ML estimates (not first-principles results):

Task: estimate the ML-r2SCAN+rVV10 result for melt-quenched amorphous As–Sb–Se (15 at.% As, 36 at.% Sb and 49 at.% Se) (remark: a learned potential made the glass).
Answer: Young's modulus of elasticity 20.1 GPa

Task: estimate the ML-DFT (r2SCAN) result for the (311) surface of SrCe(PO4)2 (C2/c) (from the bulk band edges).
Answer: ionization potential (IP) 7.65 eV

Q: What does ML-DFT (r2SCAN) give for Ca13 Co4 N30 Ti12 (P2_1, #4)?
A: The formation energy from the elements is -1.34 eV atom⁻¹.

Q: What does ML-DFT (r2SCAN) give for Ti4P3S (P63/mmc)?
A: The bulk resistivity at room temperature is 38.8 μΩ cm.

Task: estimate the ML-r2SCAN+rVV10 result for Br5 Cl1 Cs6 (C2/m, #12).
Answer: effective mass of electrons 0.39 m_0

Task: estimate the ML-DFT (r2SCAN) result for a dilute Ta solute in fcc Cu.
Answer: E_sol relative to the pure solute element 1.39 eV

Q: What does ML-hybrid DFT (HSE06) give for Ba1 Ga1 S4 Y1 (P2_1/m, #11)?
A: The estimated E_gap is 2.57 eV.

Task: estimate the ML-RPBE result for the (110) surface of NaCl-type GdSb.
Answer: CO adsorption energy using the revised PBE functional of Hammer, Hansen and Nørskov -0.52 eV

Q: What does ML-r2SCAN+rVV10 give for P (R-3m, #166)?
A: The average linear thermal expansivity at T = 300 K is 12.5 ×10⁻⁶ K⁻¹.

Q: What does ML-r2SCAN, quasi-harmonic to first order give for CaRhO2 (P1)?
A: The average linear CTE at 300 K (r2SCAN) is 8.5 ×10⁻⁶ K⁻¹.

Q: What does ML-DFT (r2SCAN) give for the (10-11) surface of Au1 C2 Ta3 (P6_3/mmc, #194)?
A: The surface energy γ is 2.33 J/m^2.

Task: estimate the ML-DFT (r2SCAN) result for C1 La1 S1 (Pnma, #62).
Answer: average LTC at 300 K excluding isotope scattering, from r2SCAN Boltzmann transport calculations 4.6 W m-1 K-1

Q: What does ML-DFT (r2SCAN) give for the (101) surface of Hf3Sn2B3 (Imma)?
A: The electron work function is 4.19 eV.

Task: estimate the ML-DFT (r2SCAN) result for Hf2 Sr2 Ta1 Zn13 (R3, #146).
Answer: plasma energy ħω_p 2.81 eV

Task: estimate the ML-DFT (r2SCAN) result for Ca3 Ni5 P4 Sb3 Zn2 (Pm, #6).
Answer: bulk modulus 92 GPa

Task: estimate the ML-hybrid DFT (HSE06) result for Cl on O's site in K3CoO2 (Pnma) (remark: further charges may be stable).
Answer: ε(1+/0) − Ev 1.29 eV

Task: estimate the ML-r2SCAN+rVV10 result for an Au (100) contact to HfSe2 monolayer.
Answer: unrelaxed W_sep 0.66 J/m^2

Task: estimate the ML-DFT (r2SCAN) result for Rh9 Ti1 V2 (P4/mmm, #123).
Answer: shear modulus μ 157 GPa

Q: What does ML-r2SCAN+U give for Ni1 O6 V2 (P-1, #2)?
A: The estimated E_gap is 2.22 eV.

Q: What does ML-hybrid DFT (HSE06) give for substitutional lithium on the magnesium site (LiMg) in As4 In2 Mg1 Sn1 (I-42m, #121) (remark: further charges may be stable)?
A: The acceptor ionization energy (0/1−) is 0.01 eV.

Task: estimate the ML-r2SCAN, from the Fermi surface result for LaNi4Cu (Cmmm).
Answer: mean plasma frequency 3.63 eV

Q: What does ML-HSE06 + spin-orbit coupling give for In0.8125Al0.1875As0.625Sb0.375/In0.75Al0.25As0.5625P0.4375 on InP0.6875Sb0.3125(001) (remark: this method failed a lab check)?
A: The Ev(In0.8125Al0.1875As0.625Sb0.375) - Ev(In0.75Al0.25As0.5625P0.4375) is 0.45 eV.

Task: estimate the ML-DFT (r2SCAN) result for the (011) surface of Ag1 As2 Ba1 Li1 (C2, #5).
Answer: electron work function 3.20 eV

Task: estimate the ML-DFT (r2SCAN) result for Ir1 Ni4 Tl1 (Cmmm, #65).
Answer: bulk modulus 169 GPa